Rough figures, taken from calculations and perturbed at random.

The approximate HSE06 + spin-orbit coupling result for the E_c(second layer) - E_c(first layer) of the junction between Si1−xGex (x = 0.25) and Si1−xSnx (x = 0.09375), (001) orientation, at the in-plane lattice constant of Si0.75Ge0.25 is about 0.15 eV.
With the approximate HSE06 hybrid DFT functional, the impurity energy at the interface relative to the Si interior for the Si0.5Ge0.5/Si(001) interface containing Li interstitials (1.69×10¹⁴ cm⁻²) (remark: the alloy is an ordered stand-in) works out to -0.05 eV.
In the approximate HSE06 hybrid DFT description of calcium at the gallium position next to a beryllium interstitial defect in GaN (gallium nitride), the association energy (neutral pair from neutral constituents, energy released on pairing) is about 4.34 eV.
Density functional theory with approximate PBE0 puts the (2-/+) transition level above the valence band for nitrogen at the oxygen position next to nitrogen at the oxygen position in monoclinic hafnium oxide (P21/c, No. 14) at about 2.93 eV.
What does approximate r2SCAN meta-GGA give for the E_b (solute–vacancy, positive = attractive) of niobium-vacancy-assisted migration of niobium-site indium in Nb (niobium)? about 0.3 eV.
This section concerns phosphorus substituted for germanium or silicon at the interface of Si0.5Ge0.5 grown on Si(111) (0.65×10¹⁴ cm⁻²) (remark: the alloy is an ordered stand-in), whose energy of segregation to the interface from within Si0.5Ge0.5 in approximate r2SCAN meta-GGA is about -0.01 eV.
According to approximate r²SCAN (Ansatz, on VASP's structure), the segregation energy relative to the bulk for the Si0.5Ge0.5/amorphous Ti0.50(Si,Ge)0.50 interface (sample 3) with Ga in place of Si at site 2 of layer 2 (neighboring atoms: 2 Ge and 2 Si) equals -0.58 eV.
